Values estimated by a neural network:

IrRh<sub>4</sub>Zr (space group F-43m, No. 216) was studied in ML-r²SCAN, where its VLT (10 nm film) equals 15 %.

A neutral Te vacancy defect (Vac<sub>Te</sub>) in LaCuOTe (lanthanum copper oxytelluride) (space group P4/nmm, No. 129) (under tellurium-rich conditions) was studied in ML-r²SCAN, where its unrelaxed formation energy E<sub>f</sub> equals 3.2 eV.